## Ta2GeS in P63/mmc, (10-11) surface
ML-r2SCAN results
γ_surf: 1.16 J m⁻²

## Zr8Pd3Au in P4/mmm, (110) surface
ML-r2SCAN results
γ_surf: 1.80 J m⁻²

## GaDy3Te2 in Immm, (013)-oriented surface
ML-PBEsol results
γ_surf: 0.75 J m⁻²

## Zn4Au2Zr3 in C2/m, (10-1)-oriented surface
ML-r2SCAN results
γ_surf: 1.62 J m⁻²

## Li2B2O5 in Cmcm, (110)-oriented surface
ML-r2SCAN+rVV10 results
γ_surf: 0.45 J m⁻²

## Co3AlN2 in P63/mmc, (0001)-oriented surface
ML-r2SCAN results
γ_surf: 1.57 J m⁻²

## TaNb2Re3 in Pm, (011) surface
ML-r2SCAN results
γ_surf: 3.28 J m⁻²

## ordered Ho2Se1.5Te1.5 in R3m, (10-17)-oriented surface
ML-r2SCAN+D4 results
γ_surf: 0.50 J m⁻²